Ag2 O10 P2 U1 (C2/m)
functional: ML-DFT (r2SCAN)
K$_{0}$: 52 GPa

Cl1 Fe1 O4 W1(2 1 0) surface (P4/nmm)
functional: ML-r²SCAN+U
E$_{vac}$ − E$_{VBM}$: 7.93 eV

Li$_{2}$SiO$_{3}$(100) with a Re(0001) overlayer
functional: ML-r²SCAN+rVV10 with HSE06 band edges
n-type Schottky barrier height: 3.11 eV

Ge$_{0.49}$Te$_{0.3}$Sb$_{0.11}$As$_{0.1}$ glass
functional: ML-DFT (r2SCAN)
remark: a learned potential made the glass
low-frequency dielectric constant: 29.8

Bi5 S6 Sb9 Sc1 Se18 Tl3 (P2$_{1}$/c)
functional: ML-r²SCAN+rVV10
formation energy from the elements: -0.48 eV/atom

Ag7Mg (Fm-3m), (331) surface
functional: ML-DFT (r2SCAN)
specific surface energy: 1.07 J/m2

In3 Ir1 Rh2 Zr3 (I4/mmm)
functional: ML-DFT (r2SCAN)
formation energy from the elements: -0.70 eV/atom

cubic ZnS(110) on a cubic ZrO$_{2}$(110) substrate
functional: ML-r²SCAN+rVV10 with HSE06 band edges
valence band discontinuity ΔE$_{v}$ (positive if higher in ZnS): 1.76 eV

Ba1 F1 Ga1 Ge1(1 0 0) surface (P4/nmm)
functional: ML-r²SCAN+rVV10
specific surface energy: 0.77 J/m2

interface of InAsP (P fraction 0.375) with InAlAs (In fraction 0.25) grown on GaP(001)
functional: ML-HSE06+SOC
remark: this method failed a lab check
conduction band discontinuity ΔE$_{c}$ (positive if higher in In$_{0.25}$Al$_{0.75}$As): 0.38 eV

Mn1 Mo1 Nb2 Zn1 (P4/mmm)
functional: ML-DFT (r2SCAN)
shear modulus: 70 GPa

Fm-3m AgCl(100) on F-43m SiHf(100), fit 2
functional: ML-r²SCAN+rVV10 with HSE06 band edges
valence band discontinuity ΔE$_{v}$ (positive if higher in AgCl): -1.44 eV